A fitted model's guesses for known or invented materials.

Calculations on cubic cadmium selenide (110) on a Bi2Te2Se(0001) substrate with ML-r²SCAN+rVV10 with HSE06 band edges yield a hole barrier from the film into the substrate of -0.47 eV.

With ML-r²SCAN+rVV10 with HSE06 band edges, we obtain for the 1L-BiOI/cadmium(10-10) interface (remark: this method failed a lab check) an electron barrier height of -0.42 eV.

With ML-r²SCAN+rVV10, we obtain for C4Se2SN5 in #4 a compression modulus of 13.8 GPa.

With ML-r2SCAN, we obtain for Rh alloyed with La (T = 400 K) a grain-boundary segregation free energy ΔG_seg of -1.80 eV.

Calculations on Ca on O's site in Ca5SiO4(AsO4)2 in P212121 (in the growth that favours it most) with ML-r²SCAN with HSE06 band edges (remark: further charges may be stable) yield a defect formation enthalpy with the Fermi energy at midgap of 3.57 eV.

Calculations on the 1L-BiOCl/niobium disulfide interface with ML-r²SCAN+rVV10 yield an ideal work of separation (unrelaxed) of 0.22 J m-2.

With ML-r2SCAN, we obtain for Ir6Bi5S2(10-11) in #166 a γ_surf of 0.67 J m-2.

With ML-r2SCAN, we obtain for a V2B3/gallium arsenide (001) Schottky contact a specific interfacial energy of 2.02 J m-2.

With ML-r²SCAN+U+rVV10, we obtain for Mn4SiO7 in #173 a mh* of 8.4 m₀.

Calculations on Mg on La's site in La3CuSnSe7 in P63 with ML-HSE06 (remark: further charges may be stable) yield an ε(+/0) − Ev of 0.18 eV.

Calculations on Pbcn Mo2C(010) on Fm-3m K2Te(111) with ML-r²SCAN+rVV10 (remark: this method failed a lab check) yield an ideal work of separation of 0.84 J m-2.

With ML-r²SCAN+rVV10, we obtain for a-Y0.46Al0.38Si0.16O1.58 (remark: a learned potential made the glass) a material density of 4.07 g/cm^3.

With ML-r²SCAN+rVV10, we obtain for Ag2BaGeS4(001) on a rhombohedral barium titanate (11-20) substrate (remark: this method failed a lab check) an ideal work of separation of 0.67 J m-2.

Calculations on SrPdTeS6 in P312 with ML-r2SCAN yield an electron effective mass of 1.07 m₀.

With ML-r2SCAN, we obtain for ZnCrC2(111) in #122 a γ_surf of 1.57 J m-2.

With ML-r2SCAN, we obtain for a neutral nitrogen vacancy in LaMn2N3 in #164 (μ_N at the N-rich limit) a formation energy E_f of 0.60 eV.

Calculations on LaGa2(0001) on a HoRh(110) substrate with ML-r²SCAN+rVV10 (remark: this method failed a lab check) yield an ideal work of separation of 2.65 J m-2.

With ML-r2SCAN, we obtain for a-ZrO2 with an In3Ti overlayer (remark: a learned potential made the glass) a work of separation W_sep without relaxation of 1.11 J m-2.

Calculations on yttrium oxide iodide in #129 with ML-r2SCAN yield a ΔEf of -3.04 eV atom⁻¹.

Calculations on a-Al0.52Ag0.25Te0.23 with ML-r²SCAN+rVV10 (remark: a learned potential made the glass) yield a material density of 5.19 g/cm^3.

With ML-r²SCAN with HSE06 band edges, we obtain for an oxygen interstitial in MnGe2O6 in #60 (growth conditions giving the lowest defect formation energy) (remark: further charges may be stable) a defect formation enthalpy with the Fermi energy at midgap of 5.04 eV.

Calculations on amorphous Al69Hf12Y10Si9 oxide with ML-r²SCAN+rVV10 (remark: a learned potential made the glass) yield a material density of 4.26 g/cm^3.

With ML-r²SCAN with HSE06 band edges, we obtain for a potassium-on-barium substitution in Ba3(BO3)As in #194 (growth conditions giving the lowest defect formation energy) (remark: further charges may be stable) a defect formation enthalpy with the Fermi energy at midgap of -0.28 eV.

With ML-r2SCAN, we obtain for an antimony/c-BN(110) Schottky contact a specific interfacial energy of 3.42 J m-2.